Machine-learning estimates, not calculations

compound & space group & case & method & result \\
\hline
A-La2O3 & - & one In atom in place of a host La atom and interstitial Ni on neighbouring sites & ML-predicted HSE06 & binding energy (positive if they attract) (In_La(0) + Ni_i(+1) → In_La–Ni_i(+1)) 0.52 eV \\
beta-Ga2O3 & - & La on Ga's site next to interstitial Ga & surrogate HSE06 & complex binding energy, La_Ga(0) + Ga_i(+3) → La_Ga–Ga_i(+3) 0.37 eV \\
wurtzite GaN & - & W at a site normally held by Ga as a nearest neighbour of the Mg-on-Ga substitution & ML-estimated HSE06 & charge-conserving binding energy for Mg_Ga(-1) + W_Ga(+2) → Mg_Ga–W_Ga(+1) 0.99 eV \\
tetragonal GeO2 & - & first-neighbour pair formed by Mg on the Ge sublattice and Sb at a site normally held by Ge & estimated HSE06 & binding energy (positive if they attract) (between neutral defects) 3.57 eV \\
beta-Si3N4 & P63/m & C on N's site next to Sr on Si's site & estimated HSE06 & stabilization energy of the pair in C_N(+1) + Sr_Si(0) → C_N–Sr_Si(+1) 2.02 eV \\
litharge-type SnO & - & Br substituting for O and substitutional Mo on the Sn site on neighbouring sites & estimated HSE06 & equilibrium binding energy at the valence band's top -0.56 eV \\
c-Si & - & Ta on Si's site next to interstitial Li & estimated HSE06 & binding energy (positive if they attract) (Ta_Si(0) + Li_i(+1) + e⁻ → Ta_Si–Li_i(0)) 0.31 eV \\
zinc-blende GaP & - & Mo_Ga-Si_Ga pair & surrogate HSE06 & binding energy for all-neutral constituents 0.92 eV \\
rhombohedral LaAlO3 & - & Cl atom at an interstitial site beside substitutional C on the O sublattice & surrogate HSE06 & E_B (neutral) 1.61 eV \\
Hf0.5Zr0.5O2 in hafnia's polar orthorhombic form, with Hf and Zr in alternate (001) planes & - & interstitial Fe directly beside F substituting for O & surrogate HSE06 & binding energy for all-neutral constituents 0.4 eV \\
zinc-blende GaAs & - & Cd-on-Ga substitution as a nearest neighbour of Y substituting for Ga & surrogate HSE06 & defect-pair binding energy for Cd_Ga(-1) + Y_Ga(0) → Cd_Ga–Y_Ga(-1) -0.01 eV \\
baddeleyite-type HfO2 & - & N substituting for O with Re substituting for Hf as its nearest neighbour & ML-estimated HSE06 & binding energy at E_F = the conduction band's bottom -0.47 eV \\
θ-Al2O3 & C2/m & complex of a hafnium atom occupying an aluminum site and antimony in place of one aluminum atom & surrogate HSE06 & binding energy (positive if they attract) (Hf_Al(-1) + Sb_Al(-1) → Hf_Al–Sb_Al(-2)) 1.07 eV \\
zircon-type ZrSiO4 & - & complex of Cl in place of one O atom and Mo at a Zr site & ML-HSE06 & binding energy for all-neutral constituents 1.73 eV \\
SiGe, ordered as zinc blende (the real alloy is random) & - & P_Si substitution beside an indium atom occupying a germanium site & surrogate HSE06 & binding energy of the pair in charge state 0 0.72 eV \\
bixbyite In2O3 & Ia-3 & nearest-neighbor pair of Y replacing an In atom and La on the In site & surrogate HSE06 & fixed-charge binding energy for La_In(0) + Y_In(0) → La_In–Y_In(0) 0.02 eV \\
zinc-blende ZnS & F-43m & calcium atom occupying a zinc site next to tantalum in place of one zinc atom & ML-estimated HSE06 & charge-neutral pair binding energy 0.12 eV \\
alpha-CaF2 & - & Hf_Ca substitution next to Y substituting for Ca & ML-predicted HSE06 & energy lowering upon pairing, Hf_Ca(+2) + Y_Ca(+1) → Hf_Ca–Y_Ca(+3) -0.57 eV \\
rutile SnO2 & - & Cl at a site normally held by O in the first coordination shell of the K_Sn substitutional defect & estimated HSE06 & binding energy (positive if they attract) (Cl_O(+1) + K_Sn(-2) → Cl_O–K_Sn(-1)) 1.91 eV \\
C & Fd-3m & substitutional Si on the C site directly beside a single Ag atom replacing C & ML-predicted HSE06 & defect-pair binding energy for Ag_C(+1) + Si_C(0) → Ag_C–Si_C(+1) 1.37 eV \\
α-quartz SiO2 & - & Mg on Si's site next to interstitial Be & estimated HSE06 & binding energy of the pair in charge state +1 3.82 eV \\
antiferrodistortive SrTiO3 & - & Mg at a Ti site next to Mo at a Ti site & surrogate HSE06 & complex binding energy, Mg_Ti(-2) + Mo_Ti(0) → Mg_Ti–Mo_Ti(-2) -0.06 eV \\
wurtzite ZnO & P63mc & aluminum atom occupying a zinc site next to interstitial zinc & ML-predicted HSE06 & binding energy (Fermi level at the conduction band's bottom) -0.68 eV \\
monoclinic ZrO2 & - & nearest-neighbor pair of silicon in place of one zirconium atom and arsenic substituting for oxygen & surrogate HSE06 & energy released by the reaction As_O(+1) + Si_Zr(0) → As_O–Si_Zr(+1) 1.98 eV \\